Machine-learning estimates for possibly hypothetical materials:

formula	symmetry	method	largest ωLO among the polar modes [cm^-1]
VAgHgRhF12	P-1, No. 2	ML-r2SCAN and HSE06	736